Values estimated by a neural network for materials that may not exist.

ML-r2SCAN meta-GGA run on Ca3Mg3In2Ga [P-62m] finished: quasi-static Q_LSPR (−ε_1/ε_2) at 633 nm = 0.55
ML-r2SCAN+rVV10 shifted to the HSE06 gap run on RbPbLaCl6 [P-31c] finished: refractive index at 589 nm (E ⊥ c) = 1.76
ML-r2SCAN+U run on Ba4CrFePb2F16 [Cmmm] finished: minimum lattice thermal conductivity = 0.684 W m⁻¹ K⁻¹
ML-r2SCAN meta-GGA run on Ge4AuAl [F-43m] finished: daylight transmission at 10 nm thickness = 25.2 %